Estimated by a model fitted to DFT

We ran ML-estimated r2SCAN+rVV10 on an Au (111)/TmIn3 (100) junction and found that its interfacial work of separation is 2.34 J/m^2. We ran ML-estimated r2SCAN+rVV10 on a Fe4N (100)/Zr (10-11) junction and found that its interfacial work of separation is 4.01 J/m^2. We ran ML-estimated r2SCAN+rVV10 on Cmcm NbB(001) on P63/mmc CrSb(0001) and found that its interfacial work of separation is 3.18 J/m^2. We ran ML-estimated r2SCAN+rVV10 on a LuRh2 (110)/Ru (10-11) junction and found that its interfacial work of separation is 4.47 J/m^2. We ran ML-estimated r2SCAN+rVV10 on a Pd7Se2 (10-1)/Rh2P (100) junction and found that its interfacial work of separation is 3.22 J/m^2. We ran ML-estimated r2SCAN+rVV10 on Pnnm Ti2Se(110) on P63/mmc Zn(0001) and found that its interfacial work of separation is 2.34 J/m^2. We ran ML-estimated r2SCAN+rVV10 on a cubic ZnS (110)/Ag2O (110) junction and found that its interfacial work of separation is 1.14 J/m^2. When a MgTe2O5 (001)/Cu2SiS3 (010) junction is calculated with ML-estimated r2SCAN+rVV10, the interfacial work of separation is 0.68 J/m^2. We ran ML-estimated r2SCAN+rVV10 on Fdd2 Y3Ge5(010) on P42/mnm MnO2(100) (remark: this method failed a lab check: work of separation) and found that its interfacial work of separation is 2.21 J/m^2. When a ZnPdF6 (01-12)/PtF4 (100) junction is calculated with ML-estimated r2SCAN+rVV10, the interfacial work of separation is 0.92 J/m^2. When Im-3m Nb(111) on R-3m RbTbSe2(10-11) is calculated with ML-estimated r2SCAN+rVV10 (remark: this method failed a lab check: work of separation), the interfacial work of separation is 1.31 J/m^2. We ran ML-estimated r2SCAN+rVV10 on a Be (10-10)/NbAs (103) junction and found that its interfacial work of separation is 2.06 J/m^2. When a Pt (111)/CuAlS2 (101) junction is calculated with ML-estimated r2SCAN+rVV10 (remark: this method failed a lab check: work of separation), the interfacial work of separation is 1.76 J/m^2. We ran ML-estimated r2SCAN+rVV10 on a SrCO3 (001)/K3Sb (0001) junction and found that its interfacial work of separation is 0.72 J/m^2. We ran ML-estimated r2SCAN+rVV10 on P21/m NbSe3(001) on R32 Ni3Se2(11-20) and found that its interfacial work of separation is 1.83 J/m^2. When I4/mmm TiH2(112) on Fm-3m CaO(100) is calculated with ML-estimated r2SCAN+rVV10 (remark: this method failed a lab check: work of separation), the interfacial work of separation is 0.91 J/m^2.